Approximate values: calculated results with some random noise added.

System: the interface between zinc(0001) and titanium nitride (110); functional: approximate r²SCAN+rVV10; work of interfacial separation per unit area: 2.49 J m⁻².
In the approximate r²SCAN+rVV10 description of zinc metatitanate (10-14) with a ferroelectric orthorhombic hafnium oxide (110) overlayer, the interface separation energy is 1.92 J m⁻².
With the approximate r²SCAN+rVV10 functional, the interface separation energy for Fd-3m TiW(100) [bcc (100)] on Fm-3m ScN(100) (remark: this method failed a lab check: work of separation) works out to about 4.2 J m⁻².
With the approximate r²SCAN+rVV10 functional, the interface separation energy for Y6WO12(11-20) with a vanadium monoboride (010) overlayer (remark: this method failed a lab check: work of separation) works out to about 2.0 J m⁻².
According to approximate r²SCAN+rVV10, the interface separation energy for lead telluride (110) with a Ru5Si3(110) overlayer (remark: this method failed a lab check: work of separation) equals 2.4 J m⁻².
In this work, the interface separation energy for P21 HfZrO4(001) [ferroelectric hafnia (100)] on Immm K2PtS2(001) at the approximate r²SCAN+rVV10 level is 0.13 J m⁻².
Entry for I4/mcm Ta5Ge3(101) on Pnnm CuSe2(010): approximate r²SCAN+rVV10 interface separation energy = about 3.57 J m⁻².
Checked the approximate r²SCAN+rVV10 interface separation energy for BaAu2O4(112) with a HgCdTe2(100) [zincblende (110)] overlayer and got about 1.94 J m⁻².
Question: For silica(001) (I-42d) with a Mo3Ga(100) overlayer (remark: this method failed a lab check: work of separation), what is the interface separation energy in approximate r²SCAN+rVV10? Answer: 3.03 J m⁻².
With the approximate r²SCAN+rVV10 functional, the interface separation energy for antimony trisulfide (100) with a Ga2AsP(100) [zincblende (110)] overlayer works out to about 0.35 J m⁻².
With the approximate r²SCAN+rVV10 functional, the work of interfacial separation per unit area for the interface between titanium aluminide (101) and polar orthorhombic hafnia-type hafnium oxide (210) (remark: this method failed a lab check: a work of adhesion's change between two substrates) works out to 1.9 J m⁻².
Modelling Fm-3m Co2FeGa(100) on I4/mmm Gd2BiO2(001) with approximate r²SCAN+rVV10, one finds that the interface separation energy is 3.14 J m⁻².
